Estimates, from a fitted model

# ML-estimated Debye temperature [kelvin]; ML-estimated volume modulus [GPa]; ML-estimated Youngs modulus [GPa]; ML-estimated thermal conductivity [W/(m K)]; ML-estimated modulus of rigidity [GPa]
cubic MnO₃ (Pm3̄m) | 450, 89, 138, 23.6, 55
Sn₀.₁₅Pb₀.₈₅ | 106, 41.3, 28.6, 22.4, 10.7
AgIr | 276, 199, 202, 48.0, 74
AuPb₃Pt₅ | 179, 138, 106, 14.6, 37.5
CGeIr₂Nd | 264, 178, 184, 10.5, 70
As4Re2Mn8 | 294, 98, 135, 3.48, 53
Sr6Ni6C | 203, 39.2, 43.2, 1.53, 16.7
Eu₀.₉₂Sr₀.₀₈Os₄Sb₁₂ | 253, 106, 135, 2.14, 55
B₂GeNi₆W₅Zr₃ | 391, 241, 301, 10.4, 116
VH5S2NO7 | 376, 29.3, 43.2, 1.46, 16.9
Co3SnBr | 246, 83, 91, 8.7, 33.4
CoNi4Au | 354, 185, 191, 78, 71
KCoHSO5 (P21/c) | 377, 43.2, 57, 1.97, 23.1
CeEu₃Ni | 131, 20.8, 28.8, 1.03, 11.5
CuGaSe₄Zn₂ | 272, 66, 77, 4.72, 29.4
Co₂La₂Nb | 187, 62, 55, 4.46, 19.5
AuGe | 182, 95, 78, 37.7, 26.7
Sr8Ga2.76Al43.24 | 367, 63, 75, 20.8, 29.5
BaCu₆Na₄P₁₄ | 343, 58, 77, 1.65, 31.6
CaV13 | 362, 142, 106, 14.6, 41.6
O₆Rh₂W | 451, 239, 216, 9.2, 84
As₂Ca₂Co₃O₂ | 299, 82, 129, 4.73, 51
Re0.7Mo0.3 | 357, 337, 355, 19.4, 131
MnPdHg3 | 155, 76, 64, 20.4, 23.5
As₁₂EuRu₄ | 337, 127, 170, 3.37, 70
TmCo2.6Be10.4 | 714, 139, 260, 33.3, 110
Sr2LaIrO6 | 356, 136, 119, 1.85, 42.7
AsNi₂ | 298, 165, 105, 13.7, 38.3
As₂GaLu | 239, 74, 77, 4.23, 30.1
Au₀.₇Sc₀.₃SeCl | 148, 22.7, 25.9, 0.88, 10.1
Nb2Co3Sb2 | 316, 160, 175, 4.72, 65
AuBi₂Pt | 148, 96, 74, 32.9, 25.3